| compound | space group | method | result |
|---|---|---|---|
| Er2ZnGe3 | Cmmm, #65 | ML-r²SCAN | intensity reflection coefficient at 650 nm 56.5 % |
| ZnMnMoO4 | Pnma | ML-r2SCANh | lowest energy among non-FM spin configurations, referenced to FM -58 meV per magnetic atom |